crystal, method, remark, Schottky barrier height for electrons [eV]
orthorhombic YBO3(100) with a NiAs-type RhTe(10-11) overlayer, ML-r2SCAN+rVV10 with HSE06 band edges, this method failed a lab check, 3.88